{"formula": "MgCd3Te4", "sg": "#121", "xc": "ML-r²SCAN+rVV10", "stiffness coefficient c33 [GPa]": 52}
{"formula": "TiInSc2", "sg": "#99", "xc": "ML-r2SCAN", "stiffness coefficient c33 [GPa]": 105}
{"formula": "MgWN2", "sg": "Pbcm", "xc": "ML-r2SCAN", "stiffness coefficient c33 [GPa]": 581}
{"formula": "Ir2Sc7S2", "sg": "#44", "xc": "ML-r²SCAN+rVV10", "stiffness coefficient c33 [GPa]": 157}
{"formula": "TaCoNaO4", "sg": "#91", "xc": "ML-r²SCAN+U+rVV10", "stiffness coefficient c33 [GPa]": 175}
{"formula": "SrIr2H12", "sg": "P-1", "xc": "ML-r²SCAN+rVV10", "stiffness coefficient c33 [GPa]": 58}
{"formula": "InCuV2S4", "sg": "#82", "xc": "ML-r2SCAN", "stiffness coefficient c33 [GPa]": 81}
{"formula": "HfSc2NiO6", "sg": "#146", "xc": "ML-r²SCAN+U", "stiffness coefficient c33 [GPa]": 242}
{"formula": "Ba5TeS4", "sg": "#12", "xc": "ML-r2SCAN", "stiffness coefficient c33 [GPa]": 68}
{"formula": "Ba5Ag2Zn", "sg": "I4/mcm", "xc": "ML-r2SCAN", "stiffness coefficient c33 [GPa]": 22}
{"formula": "AgAl2O6H6Cl", "sg": "#193", "xc": "ML-r²SCAN+rVV10", "stiffness coefficient c33 [GPa]": 80}
{"formula": "Au5PdInMg5", "sg": "#41", "xc": "ML-r2SCAN", "stiffness coefficient c33 [GPa]": 128}
{"formula": "ZnHf3N", "sg": "#63", "xc": "ML-r2SCAN", "stiffness coefficient c33 [GPa]": 311}
{"formula": "Li2InTe4Pt2Au4", "sg": "#162", "xc": "ML-r2SCAN", "stiffness coefficient c33 [GPa]": 92}
{"formula": "CaIr3B2", "sg": "P6/mmm", "xc": "ML-r2SCAN", "stiffness coefficient c33 [GPa]": 491}
{"formula": "CaZnSbO5H", "sg": "#5", "xc": "ML-r2SCAN", "stiffness coefficient c33 [GPa]": 183}
{"formula": "Ca2PtGaO6", "sg": "P21/c", "xc": "ML-r2SCAN", "stiffness coefficient c33 [GPa]": 282}
{"formula": "GeHf3", "sg": "Cmcm", "xc": "ML-r2SCAN", "stiffness coefficient c33 [GPa]": 213}
{"formula": "ZnAl3Mn2O9", "sg": "#6", "xc": "ML-r2SCAN", "stiffness coefficient c33 [GPa]": 336}
{"formula": "RhAu3Hf8", "sg": "#123", "xc": "ML-r2SCAN", "stiffness coefficient c33 [GPa]": 183}
{"formula": "V3Sb4", "sg": "#12", "xc": "ML-r2SCAN", "stiffness coefficient c33 [GPa]": 153}
{"formula": "IrLa3NSe", "sg": "#11", "xc": "ML-r2SCAN", "stiffness coefficient c33 [GPa]": 106}
{"formula": "Y2Mn2GeSiC", "sg": "Cm", "xc": "ML-r2SCAN", "stiffness coefficient c33 [GPa]": 169}
{"formula": "Ga4AlAgTe8", "sg": "#5", "xc": "ML-r²SCAN+rVV10", "stiffness coefficient c33 [GPa]": 62}
{"formula": "GaTlS2", "sg": "#166", "xc": "ML-r2SCAN", "stiffness coefficient c33 [GPa]": 115}
{"formula": "BiPd6Sr2As", "sg": "#166", "xc": "ML-r2SCAN", "stiffness coefficient c33 [GPa]": 117}
{"formula": "Pb2ZnGeS4", "sg": "I-42m", "xc": "ML-r2SCAN", "stiffness coefficient c33 [GPa]": 75}
{"formula": "RhTh4", "sg": "#166", "xc": "ML-r2SCAN", "stiffness coefficient c33 [GPa]": 107}
{"formula": "PrOF", "sg": "#62", "xc": "ML-r2SCAN", "stiffness coefficient c33 [GPa]": 183}
{"formula": "PtCuFeCo", "sg": "#47", "xc": "ML-r2SCAN", "stiffness coefficient c33 [GPa]": 273}
{"formula": "AlSc6La", "sg": "#166", "xc": "ML-r2SCAN", "stiffness coefficient c33 [GPa]": 108}
{"formula": "AuRhMg4La2", "sg": "#38", "xc": "ML-r2SCAN", "stiffness coefficient c33 [GPa]": 96}